# Values estimated by a neural network (not first-principles results)

ScSbTe$_3$ (space group P2/m), Te diffusing interstitially, path: the easiest; ML-r2SCAN+rVV10 on a learned potential's paths; activation energy for migration 0.2 eV
samarium oxide (space group Pbcn), vacancy-mediated O self-diffusion, ion charge: -2, path: the easiest; ML-HSE06 on a learned potential's paths; activation energy for migration 0.6 eV
Ac$_2$Si$_2$O$_7$ (space group P$\bar{1}$), vacancy-mediated Ac self-diffusion, ion charge: 3, path: the easiest; ML-r2SCAN on a learned potential's paths; activation energy for migration 2.5 eV
CsThS$_2$F (space group P2$_1$/m), F diffusing interstitially, ion charge: -1, path: the easiest; ML-r2SCAN+rVV10 on a learned potential's paths; activation energy for migration 0.6 eV
Sr$_3$La$_2$Hf$_3$S$_{12}$ (space group P$\bar{1}$), vacancy-mediated S self-diffusion, ion charge: -2, path: the easiest; ML-HSE06 on a learned potential's paths; activation energy for migration 1.3 eV
CdBe3Te4 (space group I-42m), Cd migration by the interstitial mechanism, charge: 2, path: the easiest; ML-r2SCAN on a learned potential's paths; activation energy for migration 0.3 eV
Mg4TeSeO2 (space group Pmmn), Se migration by the vacancy mechanism, charge: 3, path: the easiest; ML-r2SCAN on a learned potential's paths; activation energy for migration 1.4 eV
NdNiB$_5$O$_{10}$ (space group P2$_1$/c), vacancy-mediated O self-diffusion, ion charge: -2, path: the easiest; ML-HSE06 on a learned potential's paths; activation energy for migration 1.1 eV
V$_{12}$Si$_6$Ni$_8$Rh$_5$ (space group I4/mmm), Ni diffusing interstitially, path: the easiest; ML-r2SCAN on a learned potential's paths; activation energy for migration 0.5 eV
La$_2$CrAlSe$_6$ (space group C2/m), vacancy-mediated La self-diffusion, ion charge: 2, path: the easiest; ML-r2SCAN on a learned potential's paths; activation energy for migration 1.7 eV
pentamolybdenum trisilicide (space group P6$_3$/mcm), vacancy-mediated Mo self-diffusion, path: the easiest; ML-r2SCAN on a learned potential's paths; activation energy for migration 2.1 eV
WS2 (space group P31m), S migration by the vacancy mechanism, charge: 1, path: the easiest; ML-HSE06 on a learned potential's paths; activation energy for migration 1.5 eV
CuVSi$_2$O$_6$ (space group C2/c), vacancy-mediated Cu self-diffusion, ion charge: 1, path: the easiest; ML-r2SCAN+U on a learned potential's paths; activation energy for migration 1.2 eV
Sr$_3$Tm$_2$ (space group R$\bar{3}$), vacancy-mediated Sr self-diffusion, path: the easiest; ML-r2SCAN on a learned potential's paths; activation energy for migration 0.4 eV
gallium phosphide (space group F$\bar{4}$3m), vacancy-mediated Ga self-diffusion, ion charge: 3, path: the easiest; ML-r2SCAN on a learned potential's paths; activation energy for migration 2.0 eV
BeGeO$_3$ (space group R$\bar{3}$), vacancy-mediated Be self-diffusion, ion charge: 2, path: the easiest; ML-r2SCAN on a learned potential's paths; activation energy for migration 1.6 eV